Estimates, from a fitted model

ML-estimated hardness [GPa]:
TaNbScSbW = 5.7
OPtSe [Pbca, No. 61] = 4.22
ScRh₃O = 6.2
Mn₀.₉Fe₀.₁TiO₃ [R3̄, No. 148] = 6.3
GdBe = 2.46
ONiB₄ = 20.3
KCuPbI4Cl3 = 0.82
Pt2GeC = 5.0
Sc2Ir4Pd2Si = 8.7
Cu0.33Au0.22In0.05As0.4 = 2.67
NaGa₅ = 3.05
MnGaCu₂ = 2.60
dinickel germanide (Ni₂Ge) = 3.81
Bi1.54Sb0.46Pt = 5.0
Pd0.96Pt0.02Bi0.9792As0.0408Ag0.03Se0.94S0.02 = 2.80
Mn₂.₆₆Rh₅B₁.₉₈Si₀.₀₂ = 5.9